Surrogate-model predictions

When Pnma SrHfO3(010) on I-4 ZnGa2Te4(001) is calculated with ML-r²SCAN+rVV10, the work of separation is 1.2 J/m².
We ran ML-r²SCAN+rVV10 on a film of Os(0001) on TaSi2(10−11) (remark: this method has passed no lab check, and failed one on pairs that react) and found that its work of separation is 4.4 J/m².
We ran ML-r²SCAN+rVV10 on trigonal SiTe2(0001) on a face-centered cubic Au(111) substrate and found that its work of separation is 1 J/m².
We ran ML-r²SCAN+rVV10 on rhombohedral MgPSe3(0001) on an orthorhombic Ca3GeO(110) substrate and found that its work of separation is 1.3 J/m².